Surrogate-model predictions

ML-estimated HSE06 run on wurtzite GaN, Ga interstitial beside C substituting for Ga finished: complex binding energy, C_Ga(+1) + Ga_i(+1) + e⁻ → C_Ga–Ga_i(+1) = 3.98 eV
ML-HSE06 run on w-AlN, Fe_Al-C_i pair finished: binding energy with the Fermi level at the conduction band's bottom = -0.1 eV
ML-predicted HSE06 run on sinoite (Si2N2O), Ag-on-Si substitution immediately neighbouring Y occupying one Si site finished: stabilization energy of the pair in Ag_Si(-2) + Y_Si(-1) → Ag_Si–Y_Si(-3) = -0.64 eV
surrogate HSE06 run on monoclinic HfO2 (space group P21/c), K occupying one Hf site as a nearest neighbour of the Cu_i defect finished: binding energy (positive if they attract) (K_Hf(-3) + Cu_i(+2) → K_Hf–Cu_i(-1)) = 1.8 eV
ML-HSE06 run on θ-Al2O3 (space group C2/m), Si-on-O substitution directly beside the Nb-on-Al substitution finished: reaction energy gain for Nb_Al(+2) + Si_O(+2) → Nb_Al–Si_O(+4) = -0.75 eV
surrogate HSE06 hybrid DFT run on cubic diamond (C), vanadium on a lattice site complexed with a native C interstitial finished: binding energy Eb (vanadium_C^1+ + C_i^0 → (vanadium_C–C_i)^1+, > 0 is attractive) = 2.6 eV
surrogate HSE06 run on Ge-I, complex of a Cl_Ge substitution and an extra, interstitial oxygen atom finished: binding energy of the pair in charge state +3 = 0.52 eV
ML-predicted HSE06 run on 4H-SiC, Co atom at an interstitial site paired with a Mn interstitial finished: binding energy (positive if they attract) (Co_i(+2) + Mn_i(+2) → Co_i–Mn_i(+4)) = -1.06 eV